Machine-learning estimates, not calculations

Q: What does ML-HSE06 give for the first-neighbour pair formed by the Re_Al substitutional defect and an interstitial Cu atom in α-Al2O3?
A: The energy lowering upon pairing, Re_Al(+2) + Cu_i(+1) → Re_Al–Cu_i(+3) is -0.32 eV.

Q: What does ML-HSE06 give for the Mg_Sr-N_O complex in tetragonal SrTiO3?
A: The stabilization energy of the pair in Mg_Sr(0) + N_O(+4) → Mg_Sr–N_O(+4) is 0.73 eV.

Q: What does ML-predicted HSE06 give for a Zn_Hf substitution beside phosphorus at a zirconium site in HfZrO4 (Pc) (an ordered alloy) (remark: shallow levels aren't counted)?
A: The ε(-1/-3) above the valence band maximum is 4.63 eV.

Task: estimate the ML-predicted HSE06 result for a single B atom replacing Ge paired with Zn on the Ge sublattice at nearest-neighbour distance in α-quartz GeO2 (P3121).
Answer: pair binding energy (B_Ge(0) + Zn_Ge(0) → B_Ge–Zn_Ge(0)) 1.26 eV

Task: estimate the ML-estimated HSE06 result for the Ge_Si-Se_C complex in 4H-SiC (P63mc) (remark: shallow levels aren't counted).
Answer: transition level below conduction band (+2/+1) 0.66 eV

Task: estimate the ML-HSE06 result for a Be interstitial beside As in place of one C atom in diamond.
Answer: defect-pair binding energy for As_C(0) + Be_i(0) → As_C–Be_i(0) 0.92 eV

Task: estimate the estimated HSE06 result for the V_Zr-V_Zr pair in monoclinic ZrO2 (remark: shallow levels aren't counted).
Answer: location of ε(-4/-6) above the valence band edge 2.71 eV

Task: estimate the ML-predicted HSE06 result for a N atom occupying an O site beside substitutional Hf on the Zn sublattice in wurtzite ZnO.
Answer: binding energy (positive if they attract) (Fermi level at the conduction band's bottom) 1.45 eV

Task: estimate the ML-predicted HSE06 result for As on O's site next to Ba on Si's site in ZrSiO4 (I41/amd).
Answer: complex binding energy, As_O(-1) + Ba_Si(-2) → As_O–Ba_Si(-3) -0.46 eV

Q: What does surrogate HSE06 give for Lu replacing a Hf atom paired with substitutional Si on the Hf sublattice in polar orthorhombic HfO2 (Pca21) (remark: shallow levels aren't counted)?
A: The -2/-3 transition level relative to the CBM (downward) is 0.87 eV.

Q: What does ML-HSE06 give for P substituting for O and interstitial Cu on neighbouring sites in rhombohedral LaAlO3 (R-3c) (remark: shallow levels aren't counted)?
A: The ε(+1/0) − E_V is 2.4 eV.

Q: What does surrogate HSE06 give for C on N's site next to Sn on Si's site in β-Si3N4 (P63/m) (remark: shallow levels aren't counted)?
A: The -1/-3 ionization level above the VBM is 4.9 eV.

Task: estimate the ML-predicted HSE06 result for the O_Te-Co_i complex in zinc-blende ZnTe (remark: shallow levels aren't counted).
Answer: transition level below conduction band (+1/0) 0.31 eV

Q: What does estimated HSE06 give for C on the In sublattice immediately neighbouring the Sc-on-In substitution in In0.5Ga0.5As, with In and Ga in alternate (001) planes (the real alloy is mostly random)?
A: The binding energy (Fermi level at the conduction band's bottom) is 0.07 eV.

Q: What does ML-HSE06 give for the C_La-W_La complex in hexagonal La2O3?
A: The complex binding energy for total charge +3 is 0.93 eV.

Task: estimate the estimated HSE06 result for molybdenum hopping via vacancies in BeO (P63mc) (wurtzite, on Be's site, paired with a vacancy of Be, charge +2).
Answer: migration barrier 2.89 eV